crystal	symmetry	theory	bulk modulus [GPa]
Ca2Sn2Se	R-3m	ML-r²SCAN+rVV10	44.5
SrBe2O3	Cmc21	ML-DFT-r2SCAN	144